Surrogate-model predictions

Yttrium on the hafnium site beside tungsten replacing a hafnium atom in ferroelectric orthorhombic HfO2 was studied in surrogate HSE06 (remark: shallow levels aren't counted), where its -2/-4 thermodynamic level (from VBM) equals 5.27 eV.
A nearest-neighbor pair of a Co atom at an interstitial site and a Sr atom occupying a Ga site in wurtzite GaN was studied in ML-estimated HSE06 (remark: shallow levels aren't counted), where its +2/+1 level, VBM-referenced equals 0.58 eV.